Values estimated by a neural network (not simulated directly):

## Dy$_3$CoSi$_6$Ge$_2$O$_8$ (P6$_3$, hexagonal)
ML-r²SCAN results
optical dielectric constant: 7.91

## Al2MoO6 (P4/ncc), (111) surface
ML-r2SCAN+U results
IP: 7.43 eV

## In impurity in Al at T = 800 K
ML-r²SCAN results
free energy change per solute atom on segregation from the bulk to grain boundaries: -0.50 eV

## α-In$_2$Se$_3$ monolayer (octahedral In down) on a Td-MoTe$_2$ electrode
ML-r2SCAN+rVV10 results
unrelaxed work of adhesion: 0.27 J/m²